Machine-learning estimates, not calculations

Crystal	Space group	System	Method	Result
HfSiO4	-	Mo in interstitial configuration carrying total charge +3, zircon-type	surrogate HSE06	diffusion barrier 1.05 eV
HfO2	-	N in interstitial configuration carrying total charge +3, monoclinic	surrogate HSE06	migration barrier 1.97 eV
CaF2	Fm-3m	mobile interstitial K in charge state +1, fluorite-type	ML-HSE06	rate-limiting migration barrier 1.99 eV
In2O3	-	H_i with charge +1, bixbyite	estimated HSE06	migration barrier 0.98 eV
CdTe	-	Mn substituting Cd and migrating via a Cd vacancy carrying total charge +1, zinc-blende	estimated r2SCAN	migration barrier 1.46 eV
litharge-type SnO	-	Co_int^+2	ML-predicted r2SCAN	activation energy for migration 0.62 eV
TiN	Fm-3m	In hopping via vacancies, rock-salt, on N's site, paired with a vacancy of N	ML-estimated r2SCAN	migration energy 4.61 eV
SiC	P63mc	Lu on interstitial sites in the +1 charge state, 4H	ML-estimated r2SCAN	migration energy 2.24 eV
tetragonal ZrO2	-	W atom at an interstitial site [0]	surrogate r2SCAN	diffusion barrier 1.82 eV
GaAs	F-43m	Cr_i with charge +3, zinc-blende	ML-estimated HSE06	migration enthalpy 1.36 eV
zinc-blende ZnTe	-	+2 state of diffusing Mn interstitials	estimated r2SCAN	activation energy for migration 0.63 eV
ZnS	F-43m	Hf_int carrying total charge 0, zinc-blende	surrogate r2SCAN	migration barrier 1.29 eV
Sc2O3	Ia-3	Pd migration by the interstitial mechanism, bixbyite, charge 0	ML-predicted HSE06	migration barrier 0.86 eV